Crystal, Symmetry, Theory, Pressure coefficient of the band gap dE_g/dP [meV/GPa]
Re4Te3SeS4, P-6m2, ML-r²SCAN+rVV10, 9
CuIrPtS4, Imma, ML-r²SCAN, 4